Compound & Symmetry & Method & Static dielectric constant κ \\
\hline
Be$_{2}$V$_{2}$O$_{7}$ & C2/m & ML-HSE06 hybrid DFT & 19.6 \\
Mg7ZnO8 & R-3m & ML-r2SCAN meta-GGA & 11.0 \\
CuZnGaSe$_{3}$ & Cm & ML-r2SCAN meta-GGA & 11.2 \\
Dy$_{10}$Mo$_{3}$O$_{24}$ & C2 & ML-r2SCAN meta-GGA & 19.5 \\
Rb$_{3}$SbSe$_{3}$ & R3m & ML-r²SCAN and r²SCAN+rVV10 & 6.9 \\
Ca3In2Ga2H12O3 & P-1 & ML-r2SCAN meta-GGA & 9.7 \\
NaKS & Pm & ML-r²SCAN and r²SCAN+rVV10 & 7.2 \\
Na2Fe(SO4)2 & P21/c & ML-r²SCAN+U and HSE06 & 6.52 \\
Cu$_{2}$MgAl$_{2}$S$_{5}$ & Cm & ML-r2SCAN meta-GGA & 7.9 \\
C$_{20}$H$_{34}$N$_{4}$O$_{8}$ & P-1 & ML-r²SCAN and r²SCAN+rVV10 & 3.98 \\
BiAlSnO$_{5}$ & P2/m & ML-r2SCAN meta-GGA & 20.8 \\
MgInAlSe4 & I-4 & ML-r²SCAN and r²SCAN+rVV10 & 8.3 \\